Learned estimates of DFT results for possibly hypothetical materials (not simulated directly).

We ran ML-r2SCAN+rVV10 with HSE06 band edges on Fm-3m Li2S(111) on R-3c Al6Ge5(10-11) and found that its Ec(Li2S) - Ec(Al6Ge5) is 1.0 eV.

We ran ML-r2SCAN on trigonal SeLaPt2In2 (space group P-3m1, #164) and found that its colour parameter L* is 71.

When hexagonal Sr2PtAl3 (space group P6/mmm, #191) is calculated with ML-r2SCAN, the magnetic moment is 0.00 μ_B/atom.

We ran ML-r2SCAN+U and HSE06 on orthorhombic OsFe2TeO8 (space group Cmmm, #65) and found that its ionic dielectric constant ε_ion is 14.

We ran ML-r2SCAN on tetragonal Ti2NbH6 (space group I4/mmm, #139) and found that its magnetic moment is 0.00 μ_B/atom.

We ran ML-r2SCAN on orthorhombic ScYRu (space group Pmmn, #59) and found that its electronic density of states at the Fermi level N(EF) is 0.46 per eV per atom.

We ran ML-r2SCAN on tetragonal Ti3RuRh2 (space group P4/mmm, #123) and found that its plasma frequency along the direction where it is highest is 5.1 eV.

We ran ML-r2SCAN+rVV10 on a film of Fe3Al(100) (Fm-3m) on Au(111) (Fm-3m), lattice match 3 and found that its contact potential difference Φ(Fe3Al) − Φ(Au) is -1.2 eV.

When a-Ge17.8Te11Y5.5O65.8 is calculated with ML-r2SCAN with HSE06's shift (remark: a learned potential made the glass; this method failed a lab check), the n(633 nm) is 1.90.

When monoclinic Y4Zn3In12CuAu3 (space group P2, #3) is calculated with ML-r2SCAN, the optical reflectivity R at 550 nm is 65 %.

When monoclinic Cs2RbScI6 (space group P2, #3) is calculated with ML-r2SCAN + spin-orbit coupling, the valence-band spin splitting Δv is 0.1 meV.

When RhPO4 (space group P-1) is calculated with ML-r2SCAN+rVV10, the electron density-of-states effective mass is 4 m₀.

When orthorhombic Tl2MoBr5Cl (space group Fmm2, #42) is calculated with ML-r2SCAN+U+rVV10 shifted to the HSE06 gap, the refractive index along the c axis at 589 nm is 2.3.

When Sr2SnOF6 (space group Cc) (at 300 K) is calculated with ML-r2SCAN, the thermal diffusivity α (lattice only) is 0.6 mm²/s.

We ran ML-r2SCAN on La2Cr6P (space group R-3m) and found that its K/μ is 1.6.

We ran ML-r2SCAN+rVV10 on hexagonal VCr2Sb3Te3 (space group P6_3/m, #176) (temperature: 300 K) and found that its median vg of heat-carrying phonons is 1.9 km/s.

We ran ML-r2SCAN + spin-orbit coupling on Mg2HfO4 (space group C2/m) and found that its r2SCAN gap with SOC is 4.3 eV.

When Ba3CdIrO6 (space group R-3c) (at 300 K) is calculated with ML-r2SCAN, the % of heat-carrying phonon scattering from 4ph processes is 5.0.

We ran ML-r2SCAN on monoclinic Sc6GeAs2S3 (space group C2/m, #12) and found that its electronic density of states at the Fermi level N(EF) is 0.29 per eV per atom.

We ran ML-r2SCAN+rVV10 on monoclinic K3PaSn2S6 (space group C2/m, #12) and found that its lateral contraction ratio ν is 0.27.

When orthorhombic Ca3CO2 (space group Immm, #71) is calculated with ML-r2SCAN, the shear sound velocity is 4.4 km/s.

When MnCo3Ga2 (space group P4/nmm) is calculated with ML-r2SCAN, the degree of transport spin polarisation is 15 %.

When Ir6Zn2Al (space group P-62m) is calculated with ML-r2SCAN, the resistivity–mean free path product along the best axis is 9 ×10⁻¹⁶ Ω m².

When triclinic GeTeRh2S4 (space group P1, #1) is calculated with ML-r2SCAN+rVV10 and r2SCAN, the highest longitudinal-optic (LO) polar mode frequency is 401 1/cm.

When trigonal PbPtTeS6 (space group P312, #149) is calculated with ML-r2SCAN, the maximum shear piezoelectric charge constant is 48 pC/N.

We ran ML-r2SCAN+rVV10 on monoclinic C17H17NF3 (space group P2_1/m, #11) and found that its electron density-of-states effective mass is 6 m₀.

When orthorhombic V8Co3Ni (space group C222, #21) is calculated with ML-r2SCAN, the spin polarization P at the Fermi energy is 0 %.

When hexagonal ThCu2 (space group P6/mmm, #191) is calculated with ML-r2SCAN (remark: probably metallic, and in good metals electrons carry most of the heat), the theoretical minimum κL is 0.56 W/m-K.

We ran ML-r2SCAN+rVV10 on tetragonal Sr2YSbN (space group P4/mmm, #123) and found that its elastic tensor component C44 is 43 GPa.

We ran ML-r2SCAN shifted to the HSE06 gap on rhombohedral Ag3ScSe3 (space group R-3, #148) and found that its ordinary index no at 589 nm (E ⊥ c) is 3.6.

We ran ML-r2SCAN+rVV10 on cubic SrY6Te8 (space group Fm-3m, #225) and found that its imaginary part of the dielectric constant due to interband transitions at 1 eV is 2.6.

We ran ML-r2SCAN on Er5GaSn3 (space group P63/mcm) and found that its characteristic Debye temperature Θ is 235 K.